Rough figures, taken from calculations and perturbed at random

compound	symmetry	system	functional	remark	result
cubic diamond (C)	-	silicon-tin pair (Si_{C}–Sn_{C})	approximate HSE06	-	transition level ε(+1/0) measured from the VBM 1.24 eV
cubic BN	-	boron monovacancy (V_{B})	approximate HSE06	-	transition level ε(0/-1) measured from the VBM 2.77 eV
bixbyite In2O3	Ia-3	Si on In's site next to Ti on In's site	approximate HSE06	-	transition level ε(+3/+2) measured from the VBM 0.15 eV
beta-Ga2O3	#12	zinc dopant on a gallium site (Zn_{Ga})	approximate HSE06	-	transition level ε(0/-1) measured from the VBM 1.09 eV
C-type Y2O3	-	oxygen-oxygen pair (O_{i}–O_{i})	approximate HSE06	-	transition level ε(+2/+1) measured from the VBM 0.75 eV
HfSiO4	I41/amd	Al on Si's site next to Al on Si's site	approximate HSE06	the host may rearrange around Al_Si–Al_Si(+2); the host may rearrange around Al_Si–Al_Si(+1)	transition level ε(+2/+1) measured from the VBM 0.36 eV
alpha-Al2O3	-	yttrium-vacancy pair (Y_{Al}–V_{Al})	approximate HSE06	Y_Al–v_Al can rearrange into a lower defect	transition level ε(-1/-3) measured from the VBM 1.76 eV
Ga1 In1 O4 Zn1	#10	zinc-vacancy pair (Zn_{Ga}–V_{In}), ordered alloy	approximate HSE06	the host may rearrange around Zn_Ga–v_In(-1); Zn_Ga–v_In can rearrange into a lower defect	transition level ε(-1/-3) measured from the VBM 1.74 eV